Approximate values: calculated results with some random noise added.

We report the approximate r²SCAN band line-up shift (GaAs minus Ge) for Sn substituting for Ge at the interface between GaAs and the Ge(110) substrate (1.46×10¹⁴/cm²) as 0.0 eV.
With exchange and correlation described by approximate HSE06, the band line-up shift (Si₀.₇₅Ge₀.₂₅ minus Si) for an interfacial Pb_Ge or Pb_Si defect in the Si₀.₇₅Ge₀.₂₅/Si(001) heterostructure (1.69×10¹⁴/cm²) (remark: the alloy is an ordered stand-in) is about 0.01 eV.
With exchange and correlation described by approximate r²SCAN, the band line-up shift (Si₀.₅Ge₀.₅ minus Si) for O (interstitial) at the boundary between the Si₀.₅Ge₀.₅ layer and the underlying Si(111) (0.65×10¹⁴/cm²) (remark: the alloy is an ordered stand-in) is about 0.0 eV.
This section concerns Ga- or In-site B at the In₀.₅Ga₀.₅P-on-GaAs(001) interface (1.56×10¹⁴/cm²), whose shift in band alignment of In₀.₅Ga₀.₅P with respect to GaAs in approximate r²SCAN is 0.0 eV.
In approximate HSE06, the shift in band alignment of Al₀.₂₅Ga₀.₇₅N with respect to GaN associated with interstitial Cl at the Al₀.₂₅Ga₀.₇₅N/GaN(0001) interface (2.85×10¹⁴/cm²) (remark: a nearly equal site gives another shift) is about 1.2 eV.
Approximate r²SCAN puts the band line-up shift (GaAs minus Ge) for C substituting for Ge at the interface between GaAs and the Ge(110) substrate (1.46×10¹⁴/cm²) at about 0.04 eV.
We consider Al- or Ga-site B at the Al₀.₅Ga₀.₅As-on-GaAs(001) interface (1.56×10¹⁴/cm²), for which the approximate HSE06 shift in band alignment of Al₀.₅Ga₀.₅As with respect to GaAs is 0.00 eV.
What does approximate HSE06 give for the shift in band alignment of AlAs with respect to GaAs of Al- or Ga-site Sc at the AlAs-on-GaAs(001) interface (1.56×10¹⁴/cm²)? about 0.0 eV.
Result for Sn in place of Ge or Si at the interface of Si0.75Ge0.25 on Si(001) (1.69×10¹⁴ per cm²) (remark: the alloy is an ordered stand-in), approximate HSE06 level, band line-up shift (Si₀.₇₅Ge₀.₂₅ minus Si): about 0.01 eV.
Turning to interstitial O at the Ge/Si₀.₂₅Ge₀.₇₅(001) interface (1.59×10¹⁴/cm²) (remark: the alloy is an ordered stand-in), the approximate HSE06 change in the band offsets of Ge relative to Si₀.₂₅Ge₀.₇₅ amounts to -0.05 eV.
